Surrogate-model predictions

Crystal	Functional	Remark	Work of separation [J/m²]
4H SiC(0001)B/Cu₂O(111) [Pn3̄m] junction	estimated r2SCAN+rVV10	-	2.46
Nb₃B₄(001) [Immm]/NiSb₂(101) [Pnnm] junction	estimated r2SCAN+rVV10	-	2.85
Tm(0001) [P6₃/mmc]/Al(111) [Fm3̄m] junction	estimated r2SCAN+rVV10	-	2.72
Fm-3m Co(111) on Fm-3m CaF2(110)	estimated r2SCAN+rVV10	this method failed a lab check: work of separation	0.59
Pm-3m LaPb3(111) on P63/mmc YSF(0001)	estimated r2SCAN+rVV10	this method failed a lab check: work of separation	0.64
W(100) [Im3̄m]/BaZrO₃(100) [Pm3̄m] junction	estimated r2SCAN+rVV10	this method failed a lab check: work of separation	2.38
Ti₆Ge₅(010) [Ibam]/YSi₂(101̄1) [P6/mmm] junction	estimated r2SCAN+rVV10	-	2.34
MoO₂(100) [P4₂/mnm]/GaPO₄(0001) [P3₁21] junction	estimated r2SCAN+rVV10	this method failed a lab check: work of separation	1.52
Hf₅Si₃(101̄1) [P6₃/mcm]/InGaP₂(112) [P4̄m2] [zincblende (110)] junction	estimated r2SCAN+rVV10	this method failed a lab check: work of separation	2.36
UO₃(100) [Pm3̄m]/BaZrO₃(100) [Pm3̄m] junction	estimated r2SCAN+rVV10	-	1.63
CoGa(111) [Pm3̄m]/La₂O₃(0001) [P3̄m1] junction	estimated r2SCAN+rVV10	this method failed a lab check: work of separation	2.09
TiSb₂(112) [I4/mcm]/V(111) [Im3̄m] junction	estimated r2SCAN+rVV10	-	3.53
MgPd(110) [Pm3̄m]/Sn(100) [I4₁/amd] junction	estimated r2SCAN+rVV10	-	1.74
NbGe₂(0001) [P6₂22]/K₂PdCl₆(111) [Fm3̄m] junction	estimated r2SCAN+rVV10	this method failed a lab check: work of separation	1.23
Pm-3n Mo3Ge(110) on Pm-3m HoHg(110)	estimated r2SCAN+rVV10	-	3.32
NiAl(110) [Pm3̄m]/SrPd₅(112̄1) [P6/mmm] junction	estimated r2SCAN+rVV10	-	3.04
Rh(110) [Fm3̄m]/SrRuO₃(100) [Pnma] junction	estimated r2SCAN+rVV10	-	2.59
TiSi(001) [Pnma]/RuB₂(100) [Pmmn] junction	estimated r2SCAN+rVV10	-	3.11
Y(0001) bonded to Li₃PO₄(110)	estimated r2SCAN+rVV10	this method failed a lab check: a work of adhesion's change between two substrates	0.79
CoAl(110) bonded to MgGa₂O₄(001)	estimated r2SCAN+rVV10	this method failed a lab check: a work of adhesion's change between two substrates	0.94
P42/mnm CrO2(110) on Immm V3B4(001)	estimated r2SCAN+rVV10	-	3.61
PdGa(100) [P2₁3]/BaGeF₆(011̄2) [R3̄m] junction	estimated r2SCAN+rVV10	this method failed a lab check: work of separation	0.44
Pm-3m TmAu(111) on Fm-3m Rh(111)	estimated r2SCAN+rVV10	-	3.8
Zr₃Al₃C₅(0001) [P6₃/mmc]/LaCd(110) [Pm3̄m] junction	estimated r2SCAN+rVV10	-	2.11